{"compound": "rhombohedral Cr7Fe8CoO24 (chromium iron cobalt oxide)", "space_group": "R-3m", "system": "(01-12) face", "method": "ML-r²SCAN", "specific surface energy [J/m2]": 1.5}
{"compound": "rhombohedral PbNi(GaO3)2(10-14) surface", "space_group": "R-3", "method": "ML-r²SCAN", "specific surface energy [J/m2]": 1.1}
{"compound": "tetragonal LiSc2TlO (lithium scandium thallium oxide)", "space_group": "P4/mmm", "system": "(210) face", "method": "ML-r²SCAN", "specific surface energy [J/m2]": 1.3}
{"compound": "orthorhombic Sc7Ti3Cr4MoN12(130) surface", "space_group": "Cmm2", "method": "ML-r²SCAN", "specific surface energy [J/m2]": 1.8}
{"compound": "monoclinic C15H18O3S(10-1) surface", "space_group": "P2_1", "method": "ML-r2SCAN+rVV10", "specific surface energy [J/m2]": 0.1}
{"compound": "monoclinic Pb7CuTi15TaO40(010) surface", "space_group": "Cm", "method": "ML-r²SCAN", "specific surface energy [J/m2]": 0.9}
{"compound": "HgHfGe3O9", "space_group": "P-1", "system": "(01-1) surface", "method": "ML-r²SCAN", "specific surface energy [J/m2]": 0.9}
{"compound": "SbO(AsO4)", "space_group": "R32", "system": "(01-12) surface", "method": "ML-r²SCAN", "specific surface energy [J/m2]": 1.0}